Surrogate-model predictions

ML-predicted hybrid DFT (HSE06) run on zinc-blende GaAs (F-43m), Al on Ga's site next to Ga on As's site finished: complex binding energy (energy released on pairing) for EF at the CBM = -0.06 eV
estimated hybrid DFT (HSE06) run on 4H-silicon carbide, Mn at an interstitial site adjacent to an O dopant on a Si site (Mnᵢ–O_Si) finished: complex binding energy (energy released on pairing) for EF at the VBM = 0.36 eV
estimated hybrid DFT (HSE06) run on diamond-cubic germanium (Fd3̄m), C at an interstitial site adjacent to a substitutional Co dopant (Cᵢ–Co_Ge) finished: complex binding energy (energy released on pairing) for EF at the VBM = 1.01 eV
ML-predicted hybrid DFT (HSE06) run on ferroelectric orthorhombic hafnia, Mn dopant on a Hf site adjacent to an Ag dopant on a Hf site (Mn_Hf–Ag_Hf) finished: complex binding energy (energy released on pairing) for EF at midgap = -0.17 eV
surrogate hybrid DFT (HSE06) run on orthorhombic disilicon dinitride oxide (Si₂N₂O) (Cmc2₁), Zr dopant on a Si site adjacent to a Fe dopant on a Si site (Zr_Si–Fe_Si) finished: complex binding energy (energy released on pairing) for Fe_Si⁻² + Zr_Si⁰ -> (Fe_Si–Zr_Si)⁻² = 0.45 eV
surrogate hybrid DFT (HSE06) run on diamond cubic silicon, Ni at an interstitial site adjacent to F at an interstitial site (Niᵢ–Fᵢ) finished: complex binding energy (energy released on pairing) for Fᵢ⁻¹ + Niᵢ⁰ -> (Fᵢ–Niᵢ)⁻¹ = 0.36 eV
ML-predicted hybrid DFT (HSE06) run on α-tin monoxide (P4/nmm), Na at an interstitial site adjacent to C at an interstitial site (Naᵢ–Cᵢ) finished: complex binding energy (energy released on pairing) for EF at the CBM = 0.45 eV
ML-hybrid DFT (HSE06) run on α-quartz SiO2 (P3221), Mg on Si's site next to interstitial Na finished: complex binding energy (energy released on pairing) for Mg_Si⁺¹ + Naᵢ⁺¹ -> (Mg_Si–Naᵢ)⁺² = 0.1 eV